InN(11$\bar{2}$0) with a LiCl(100) overlayer, fit 2
functional: ML-r2SCAN+rVV10
remark: this method failed a lab check
interface separation energy: 0.66 J m-2

CaO(100) with a Hf$_2$S(10$\bar{1}$2) overlayer
functional: ML-r2SCAN+rVV10
remark: this method failed a lab check
interface separation energy: 1.36 J m-2

CaS(100) with a NaBr(100) overlayer, fit 2
functional: ML-r2SCAN+rVV10
remark: this method failed a lab check
interface separation energy: 0.43 J m-2

P-3m1 BaMg2Sb2(10-11) on R3m GeTe(11-20)
functional: ML-r2SCAN+rVV10
remark: this method failed a lab check
interface separation energy: 0.52 J m-2

Cmcm ZrSi(010) on P63/mmc Co(10-10)
functional: ML-r2SCAN+rVV10
remark: this method failed a lab check
interface separation energy: 3.74 J m-2

Cu$_3$NbSe$_4$(110) with an Al(100) overlayer
functional: ML-r2SCAN+rVV10
remark: this method failed a lab check
interface separation energy: 0.93 J m-2

La$_2$Si$_2$O$_7$(011) with a Pd$_4$Se(001) overlayer
functional: ML-r2SCAN+rVV10
remark: this method failed a lab check
interface separation energy: 1.16 J m-2

P63/mmc Co(10-11) on P-3m1 Pr2O3(01-11)
functional: ML-r2SCAN+rVV10
remark: this method failed a lab check
interface separation energy: 1.47 J m-2

TiAl$_3$(001) with a TiW(100) [bcc (100)] overlayer
functional: ML-r2SCAN+rVV10
remark: this method failed a lab check
interface separation energy: 3.99 J m-2

Ca$_3$VN$_3$(010) with an InF$_3$(10$\bar{1}$1) overlayer
functional: ML-r2SCAN+rVV10
remark: this method failed a lab check
interface separation energy: 2.18 J m-2

AcH$_2$(110) with a Ni$_5$Ge$_3$(100) overlayer
functional: ML-r2SCAN+rVV10
remark: this method failed a lab check
interface separation energy: 2.46 J m-2

NdS(100) with a Cr$_3$Si(100) overlayer
functional: ML-r2SCAN+rVV10
remark: this method failed a lab check
interface separation energy: 2.02 J m-2

TiCoSb(110) with a ScPt$_3$(100) overlayer
functional: ML-r2SCAN+rVV10
remark: this method failed a lab check
interface separation energy: 3.81 J m-2

SrCN$_2$(01$\bar{1}$2) with a LiZnN(110) overlayer
functional: ML-r2SCAN+rVV10
remark: this method failed a lab check
interface separation energy: 0.99 J m-2

FeGa$_3$(001) with an In(101) overlayer
functional: ML-r2SCAN+rVV10
remark: this method failed a lab check
interface separation energy: 1.77 J m-2

body-centered cubic W(111) with a RuO$_2$(101) overlayer
functional: ML-r2SCAN+rVV10
remark: this method failed a lab check
interface separation energy: 4.24 J m-2

Ru(10$\bar{1}$0) with a MgI$_2$(01$\bar{1}$1) overlayer
functional: ML-r2SCAN+rVV10
remark: this method failed a lab check
interface separation energy: 1.36 J m-2

InAs(110) with a BaZnF$_4$(010) overlayer
functional: ML-r2SCAN+rVV10
remark: this method failed a lab check
interface separation energy: 0.45 J m-2

BaMg$_2$Bi$_2$(10$\bar{1}$1) with a NdZn(110) overlayer
functional: ML-r2SCAN+rVV10
remark: this method failed a lab check
interface separation energy: 1.01 J m-2

Pm-3m KMgF3(100) on I-42d CuAlS2(101)
functional: ML-r2SCAN+rVV10
remark: this method failed a lab check
interface separation energy: 0.58 J m-2

CaIn$_2$P$_2$(10$\bar{1}$0) with an Ag(110) overlayer
functional: ML-r2SCAN+rVV10
remark: this method failed a lab check
interface separation energy: 1.07 J m-2

OsP$_2$(010) with an Ar(100) overlayer
functional: ML-r2SCAN+rVV10
remark: this method failed a lab check
interface separation energy: 0.14 J m-2

Tb$_2$O$_2$Te(101) with an InTe(111) overlayer
functional: ML-r2SCAN+rVV10
remark: this method failed a lab check
interface separation energy: 0.77 J m-2

CoPt(101) with a Hf(0001) overlayer
functional: ML-r2SCAN+rVV10
remark: this method failed a lab check
interface separation energy: 5.08 J m-2

P42/mnm ZnF2(100) on R-3m NaRhO2(0001)
functional: ML-r2SCAN+rVV10
remark: this method failed a lab check
interface separation energy: 0.70 J m-2

MgPtF$_6$(21$\bar{3}$$\bar{2}$) [R$\bar{3}$] with a BeO(10$\bar{1}$0) overlayer
functional: ML-r2SCAN+rVV10
remark: this method failed a lab check
interface separation energy: 0.68 J m-2

P63/mmc Mg(0001) on Fm-3m LaSb(100), fit 2
functional: ML-r2SCAN+rVV10
remark: this method failed a lab check
interface separation energy: 0.86 J m-2

Cu$_2$ZnSiTe$_4$(001) with an Ag(110) overlayer
functional: ML-r2SCAN+rVV10
remark: this method failed a lab check
interface separation energy: 1.08 J m-2

Fm-3m PbS(100) on I-42d CuGaS2(110)
functional: ML-r2SCAN+rVV10
remark: this method failed a lab check
interface separation energy: 0.51 J m-2

Cmcm CaAg(111) on F-43m ZrCoBi(110)
functional: ML-r2SCAN+rVV10
remark: this method failed a lab check
interface separation energy: 1.84 J m-2

Bi(0001) with a Pt(110) overlayer, fit 2
functional: ML-r2SCAN+rVV10
remark: this method failed a lab check
interface separation energy: 2.58 J m-2

Li$_3$NbO$_4$(110) with a t-HfO$_2$(100) overlayer
functional: ML-r2SCAN+rVV10
remark: this method failed a lab check
interface separation energy: 1.76 J m-2